# Predictions of a model fitted to DFT (not first-principles results)

## YBiFe2O6 (R3)
ML-r2SCAN meta-GGA results
high-frequency dielectric constant ε∞ (r2SCAN): 6.43

## La3Mn2Sb3O14 (R-3m, No. 166), neutral vacant Sb site (Vac_Sb), Sb-rich growth conditions
ML-r²SCAN+U results
ΔEf: 6.79 eV

## amorphous Ge35In9Sb56
ML-r²SCAN+rVV10 results
remark: a learned potential made the glass
volumetric mass density: 5.97 g cm⁻³

## HfSiO4 (I41/a, No. 88), F-on-O substitution (F_O), under the most favorable growth conditions for the defect
ML-r²SCAN with HSE06 band edges results
remark: further charges may be stable
formation energy ΔEf with the Fermi level at the center of the bandgap: -0.10 eV

## YMoS3 (R-3), (10-17) surface, from the bulk band edges
ML-r²SCAN+rVV10 results
ionization energy: 5.29 eV

## amorphous silicon titanium oxide (Ti/(Si+Ti) = 0.27)
ML-r²SCAN+rVV10 results
remark: a learned potential made the glass
energy of formation ΔEf: -3.04 eV per atom

## Pnma PrScO3(100) on Pnma PbBr2(101), fit 2
ML-r²SCAN+rVV10 with HSE06 band edges results
remark: 4f levels left out
VBO (PrScO3 relative to PbBr2): -0.37 eV

## Hf2Mg7Zn2Pd5 (Fm-3m, No. 225)
ML-r2SCAN meta-GGA results
formation energy per atom: -0.48 eV per atom

## BiLuO3 (R3c, No. 161), neutral vacant Bi site (Vac_Bi), Bi-rich growth conditions
ML-r2SCAN meta-GGA results
ΔEf: 5.75 eV

## Ca3YCoHf6Ti5O28 (P1, No. 1)
ML-r²SCAN and r²SCAN+rVV10 results
static dielectric constant ε0: 34.3

## GaAl7N8 (Cm, No. 8), Ge-on-Al substitution (Ge_Al)
an ML model of the study of a defect (r²SCAN, against HSE06's band edges) results
remark: further charges may be stable
defect formation energy (DFE) with EF at the center of the band gap, under defect-favoring growth conditions: 0.66 eV

## Ca2PdGe2 (P41212, No. 92)
ML-r2SCAN meta-GGA results
estimated band gap: 0.00 eV